TlAgCoCl4 [I-4]; ML-r²SCAN+U+rVV10; hole mass 3.6 m_e